{"formula": "barium niobium oxide Ba2Nb2O7", "sg": "Cmcm, No. 63", "xc": "ML-r2SCANh", "clamped-ion dielectric permittivity ε(∞)": 4.3}
{"formula": "barium strontium magnesium selenide BaSrMgSe3", "sg": "C2/c, No. 15", "xc": "ML-hybrid DFT (HSE06)", "predicted bandgap [eV]": 3.0}
{"formula": "Ta3Cu on amorphous ZrO2", "xc": "ML-DFT (r2SCAN)", "remark": "a learned potential made the glass", "work of separation W_sep without relaxation [J m-2]": 3.2}
{"formula": "Si20Se3", "sg": "R-3m, No. 166", "case": "(01-15) surface plane", "xc": "ML-r2SCAN+D4", "specific surface energy [J m-2]": 1.2}
{"formula": "KOC", "sg": "P4/nmm", "case": "(001) surface", "xc": "ML-DFT (r2SCAN)", "IP [eV]": 2.8}
{"formula": "Sr3Cd4Sb8Pb", "sg": "P4/nmm", "case": "(001) surface", "xc": "ML-DFT (r2SCAN)", "work function [eV]": 4.0}
{"formula": "nickel bismuth sulfide Ni3Bi2S2", "sg": "I2_13, No. 199", "case": "(100) surface plane", "xc": "ML-r2SCAN+rVV10", "specific surface energy [J m-2]": 0.8}
{"formula": "silver mercury indium sulfide AgHg2InS4", "sg": "I-42m, No. 121", "xc": "ML-hybrid DFT (HSE06)", "remark": "without LO-TO splitting", "highest phonon wavenumber at q = 0 (without LO–TO splitting) [cm⁻¹]": 313}
{"formula": "titanium aluminum gallium antimonide Ti4AlGa3Sb4", "sg": "F-43m, No. 216", "xc": "ML-DFT (r2SCAN)", "mean linear CTE at 300 K [×10⁻⁶ K⁻¹]": 12}
{"formula": "a-Ga17Si14Te63Se6", "xc": "ML-r2SCAN+D3", "remark": "a learned potential made the glass", "form. energy [eV per atom]": -0.1}
{"formula": "RbCrUO9N", "sg": "P2_1/c, No. 14", "xc": "ML-DFT (r2SCAN)", "effective mass of electrons [m0]": 21}
{"formula": "thallium strontium niobium oxide TlSr2NbO6", "sg": "I4/m, No. 87", "case": "(100) surface plane", "xc": "ML-DFT (r2SCAN)", "IP [eV]": 6.1}
{"formula": "gallium molybdenum nitride Ga2Mo3N6", "sg": "P6_3/mcm, No. 193", "xc": "ML-r2SCAN, from the Fermi surface", "mean plasma frequency [eV]": 1.2}
{"formula": "CdAlSiAs3", "sg": "P31", "xc": "ML-DFT (r2SCAN)", "shear elastic modulus [GPa]": 37}
{"formula": "amorphous 58.8HfO2·28.2ZrO2·13Y2O3", "xc": "ML-DFT (r2SCAN)", "remark": "a learned potential made the glass", "DC dielectric constant": 21}
{"formula": "barium manganese iron oxide Ba24Mn7FeO40", "sg": "Imm2, No. 44", "xc": "ML-r2SCAN+U", "predicted bandgap [eV]": 0.9}
{"formula": "Cr40Cu39P21 metallic glass", "xc": "ML-DFT (r2SCAN)", "remark": "a learned potential made the glass", "density (d) [g/cm3]": 6.7}
{"formula": "In3Au12Ga intermetallic", "sg": "P4/mmm, No. 123", "xc": "ML-DFT (r2SCAN)", "predicted bandgap [eV]": 0.0}
{"formula": "C6H9GaO6", "sg": "R3c", "xc": "ML-r2SCAN+rVV10", "effective mass of electrons [m0]": 4}
{"formula": "Nd2MnZn2Ge", "sg": "P63/mmc", "xc": "ML-DFT (r2SCAN)", "shear elastic modulus [GPa]": 41}
{"formula": "H4S6As4", "sg": "R32, No. 155", "case": "As antisite on the S site, at the chemical potential limit most favorable to the defect", "xc": "ML-r2SCAN+rVV10 with HSE06 band edges", "remark": "further charges may be stable", "defect formation energy at mid-gap [eV]": 1.1}
{"formula": "amorphous Y35S30Te35", "xc": "ML-r2SCAN+rVV10", "remark": "a learned potential made the glass", "energy of formation from the elements [eV per atom]": -1.4}
{"formula": "Ba2AlFeS5", "sg": "Pnma", "xc": "ML-r2SCAN+rVV10", "remark": "without LO-TO splitting", "highest phonon wavenumber at q = 0 (without LO–TO splitting) [cm⁻¹]": 488}
{"formula": "barium manganese titanium oxide Ba24Mn7TiO40", "sg": "I-4m2, No. 119", "xc": "ML-r2SCAN+U", "predicted bandgap [eV]": 1.1}